Machine-learning estimates, not calculations

Cu(001) on a B-type pentoxide-structured Ta2O5(100) substrate was studied in ML-r²SCAN+rVV10 (remark: this method failed a lab check: a work of adhesion's change between two substrates), where its interface separation energy equals 1 J/m^2.
ε-Cu15Si4(110) grown on tetragonal Hf2Ge(211) was studied in ML-r²SCAN+rVV10, where its work of separation per unit area equals 3.45 J/m^2.